Estimates for ideal, clean interfaces

formula & method & remark & W$_{sep}$ [J m⁻²] \\
\hline
cubic MgAl$_{2}$O$_{4}$ (111) with a delafossite PtCoO$_{2}$ (0001) overlayer & surrogate r2SCAN+rVV10 & this method failed a lab check: work of separation & 3.65 \\